Q: What does ML-r²SCAN give for the (110) face of yttrium copper silicide YCu$_{2}$Si (#63)?
A: The ΔE$_{ads}$(OH) at the r²SCAN level is -2.01 eV.

Q: What does ML-r²SCAN on a learned potential's paths give for Vac$_{Ag}$ migration in silver vanadium oxide Ag$_{5}$V$_{2}$O$_{8}$ (#98) (ion charge: 3, path: the easiest)?
A: The migration barrier is 0.28 eV.

Q: What does ML-r²SCAN+D3 give for a-Ge$_{17}$Se$_{10}$S$_{73}$ (at.%) (remark: a learned potential made the glass)?
A: The estimated band gap (tail states excluded) is 2.36 eV.

Task: estimate the ML-r²SCAN with HSE06's shift result for a-TeO$_{2}$–SiO$_{2}$–TiO$_{2}$–Al$_{2}$O$_{3}$ (57.1 mol% TeO$_{2}$, 31.6 mol% SiO$_{2}$, 9.2 mol% TiO$_{2}$, 2 mol% Al$_{2}$O$_{3}$) (remark: a learned potential made the glass; this method failed a lab check).
Answer: estimated Tauc gap energy E$_{T}$ 3.74 eV